Calculated results with some random noise added

approximate HSE06 run on zinc-blende GaAs (F-43m), Ga_As-S_As complex finished: E_B (neutral) = 1.83 eV
approximate HSE06 run on diamond cubic Si (Fd-3m), Te on Si's site next to a vacancy of Si (remark: the host may rearrange around v_Si(-2)) finished: binding energy of the complex formed via Te_Si(+1) + v_Si(-2) → Te_Si–v_Si(-1) = 2.8 eV
approximate HSE06 run on polar orthorhombic HfO2, Si replacing a Hf atom paired with a Ta_Hf substitution finished: binding energy (attraction positive) for Si_Hf(0) + Ta_Hf(+1) → Si_Hf–Ta_Hf(+1) = 0.28 eV
approximate HSE06 run on zinc-blende SiGe (F-43m), one As atom in place of a host Si atom and Sn at a site normally held by Ge on neighbouring sites, an ordered alloy (remark: As_Si–Sn_Ge(+1) can rearrange into a lower defect; Sn_Ge(0) can rearrange into a lower defect) finished: neutral binding energy = 0.05 eV